YBe₂BRe₅ (Cmcm) was studied in ML-DFT (r2SCAN), where its shear modulus of elasticity equals 98 GPa. rubidium manganese oxide (Rb₃Mn₂O₈) (R3̄m) was studied in ML-r2SCAN+U, where its shear modulus of elasticity equals 14.7 GPa. Within ML-DFT (r2SCAN), Nd2Pd21As6 (Fm-3m) is found to have a shear modulus of elasticity of 31.8 GPa. cesium sodium beryllium hydride (Cs₅Na₂Be₃H₁₃) (P3̄m1) was studied in ML-DFT (r2SCAN), where its shear modulus of elasticity equals 9.6 GPa. tungsten nitride (W₃₁N₄₈) (C2) was studied in ML-DFT (r2SCAN), where its shear modulus of elasticity equals 155 GPa. gallium aluminum chromium oxide (Ga₁₄AlCrO₂₄) (P4/m) was studied in ML-DFT (r2SCAN), where its shear modulus of elasticity equals 90 GPa. Within ML-DFT (r2SCAN), Ta₂TiSiNi₃Ir (P6̄m2) is found to have a shear modulus of elasticity of 90 GPa. intermetallic BaAu₃Sn (I4mm) was studied in ML-DFT (r2SCAN), where its shear modulus of elasticity equals 15.1 GPa. Within ML-DFT (r2SCAN), Mg3HfNi4 (P4/mmm) is found to have a shear modulus of elasticity of 51 GPa. Within ML-r2SCAN+rVV10, HfScGaB2Rh5 (P4/mbm) is found to have a shear modulus of elasticity of 101 GPa. Within ML-DFT (r2SCAN), barium ruthenium sulfide (Ba₄RuS₆) (R3̄c) is found to have a shear modulus of elasticity of 26.2 GPa. Fe3IrPd2 (Cmmm) was studied in ML-DFT (r2SCAN), where its shear modulus of elasticity equals 78 GPa. Within ML-DFT (r2SCAN), strontium molybdenum oxide (Sr₄MoO₆) (R3̄c) is found to have a shear modulus of elasticity of 51 GPa. Within ML-DFT (r2SCAN), indium carbide (In₃C₄) (Immm) is found to have a shear modulus of elasticity of 41.3 GPa. intermetallic Y₂Cu₃Al₉ (C2/c) was studied in ML-DFT (r2SCAN), where its shear modulus of elasticity equals 69 GPa. Within ML-DFT (r2SCAN), calcium magnesium oxide (CaMg₇O₈) (Fm3̄m) is found to have a shear modulus of elasticity of 119 GPa.